crystal, space group, system, theory, remark, result
a-Sn0.12Ge0.51Te0.37, -, -, ML-r2SCAN+rVV10, a learned potential made the glass, mass density 5.63 g cm⁻³
ruthenium aluminide (110)/scandium disilicate (110) (thortveitite structure) stack, -, -, ML-r2SCAN+rVV10 with HSE06 band edges, -, n-SBH 1.99 eV
SnO(SeO4), No. 15, -, "ML-HSE06 with spin-orbit coupling where it matters, over all directions", -, me* 0.44 m₀
Zn4GaP2, No. 63, (021) facet, ML-r²SCAN, -, surface formation energy 0.56 J m⁻²
zinc gallium telluride (ZnGa2Te4), No. 82, vanadium substitutional on Zn, ML-r2SCAN+rVV10 with HSE06 band edges, further charges may be stable, charge-state transition level (0/−1) referenced to the VBM 1.72 eV
ZnScIn4, No. 44, -, ML-r²SCAN, -, predicted VBM–CBM gap 0.00 eV
In2Ni3Co, No. 63, -, ML-r²SCAN, -, modulus of rigidity (G) 55 GPa
Sc5Te4S2, C2/m, (131) surface, ML-RPBE, -, DFT-RPBE CO adsorption energy -0.65 eV
CuAu(101)/aluminum nitride (10−10) (wurtzite structure) stack, -, -, ML-r2SCAN+rVV10, this method failed a lab check, work of interfacial separation per unit area 1.92 J m⁻²
Mg31MnO32, Pm-3m, -, ML-HSE06, -, predicted VBM–CBM gap 4.63 eV
Sr4MnC2N6, P-1, -, ML-r2SCAN+rVV10, -, predicted VBM–CBM gap 1.12 eV
DyPtAl, Pnma, (101) surface, ML-r²SCAN, -, surface formation energy 1.33 J m⁻²
Ta2PbO6, No. 62, -, ML-r²SCAN, -, mh* 2.26 m₀
lead(001)/platinum silicide (111) (MnP structure) stack, -, -, ML-r2SCAN+rVV10, this method failed a lab check, work of interfacial separation per unit area 1.40 J m⁻²
PrB2O4Cl, P-1, -, ML-HSE06, -, high-frequency relative permittivity 3.13
a-Ge0.32As0.1Te0.58, -, -, ML-r2SCAN+rVV10, a learned potential made the glass, mass density 5.35 g cm⁻³
HfZr2N2H, No. 164, (0001) facet, ML-r²SCAN, -, surface formation energy 1.44 J m⁻²
AgCoGeO4, No. 82, -, ML-r²SCAN, -, high-frequency relative permittivity 4.90
KMgH3, P21, -, ML-r²SCAN, without LO-TO splitting, highest-frequency Γ mode without LO–TO splitting 1401 cm⁻¹
Ti0.62Zr0.22Al0.11Nb0.05 amorphous alloy, -, -, ML-r²SCAN, a learned potential made the glass, mass density 5.16 g cm⁻³
Im-3m vanadium(111)/I4/mmm calcium peroxide (001) interface, -, -, ML-r2SCAN+rVV10, this method failed a lab check, interface separation energy 6.96 J m⁻²
HfCoRu2B, No. 123, -, ML-r2SCAN+rVV10, -, formation energy per atom -0.47 eV/atom
SrHf2O5, No. 65, interstitial Cu atom (Cu_i), ML-DD-RSH-CAM, further charges may be stable, charge-state transition level (+1/0) referenced to the VBM 5.56 eV
indium orthovanadate (InVO4), No. 13, Mg substitutional on In (Mg_In), ML-HSE06, further charges may be stable, charge-state transition level (0/−1) referenced to the VBM 0.61 eV
V, Fm-3m, dilute Zr solute, ML-r²SCAN, -, solution energy relative to the elemental solute 1.20 eV
aluminum phosphide (110)–Hf2Pd interface, -, -, ML-r²SCAN, -, interfacial energy 0.50 J m⁻²
MoNiTcO, No. 129, -, ML-HSE06, -, predicted VBM–CBM gap 0.00 eV
TiGeO4, No. 65, -, ML-r2SCANh, -, high-frequency relative permittivity 5.00
a-SiO2/a-HfO2 interface with P–V oxide interlayer (cation ratio 75:25), -, -, ML-r²SCAN, a learned potential made the glass; this method failed a lab check; the HfO2 is largely crystalline, ΔVT -0.457 V
zinc(II) sulfide (ZnS), No. 129, "(102) facet, from the bulk band edges", ML-HSE06, -, valence band maximum below the vacuum level 6.60 eV
RbK2Tl3I6, C2/m, -, ML-r2SCAN+rVV10, -, mh* 1.76 m₀
AlIn2Fe3W3O18, No. 102, -, ML-r²SCAN, -, mh* 2.18 m₀